Values estimated by a neural network for materials that may not exist:

crystal; functional; result
MoO3(100)/CaBr2(110); ML-r2SCAN+rVV10 with HSE06 band edges; hole barrier from MoO3 into CaBr2 -1.72 eV
RbHgF3(100)/MgAl2O4(100); ML-r2SCAN+rVV10 with HSE06 band edges; hole barrier from RbHgF3 into MgAl2O4 0.09 eV
As2Te3(201)/MgAl2Se4(0001); ML-r2SCAN+rVV10 with HSE06 band edges; hole barrier from As2Te3 into MgAl2Se4 0.40 eV
RbLuO2(10-11)/SrTa2O6(001); ML-r2SCAN+rVV10 with HSE06 band edges; hole barrier from RbLuO2 into SrTa2O6 0.70 eV